Estimates for ideal, clean interfaces

| crystal | functional | remark | work of separation [J/m²] |
|---|---|---|---|
| fcc Cu(111) grown on corundum-type Mg4Nb2O9(0001) | estimated r²SCAN+rVV10 | this method failed a lab check: work of separation | 0.74 |
| cubic YB6(111) grown on hexagonal MoC(10-11) | estimated r²SCAN+rVV10 | - | 3.04 |
| CsCl-type LiTl(100) grown on D022 NbGa3(001) | estimated r²SCAN+rVV10 | - | 1.67 |
| hexagonal LiO(10-12) grown on cubic Mg2Ge(110) | estimated r²SCAN+rVV10 | - | 3.08 |
| AgMg(110) on a SiC(110) (zinc blende structure) substrate | estimated r²SCAN+rVV10 | this method failed its lab check | 2.02 |
| fcc Au(110) grown on tetragonal Bi2OS2(001) | estimated r²SCAN+rVV10 | this method failed a lab check: work of separation | 0.9 |
| tetragonal Zr3Te(100) grown on tetragonal BaCu2O2(001) | estimated r²SCAN+rVV10 | this method failed a lab check: work of separation | 2.64 |
| P-6m2 TaN(10-10) on P42/mmc PtS(110) | estimated r²SCAN+rVV10 | this method failed a lab check: work of separation | 1.25 |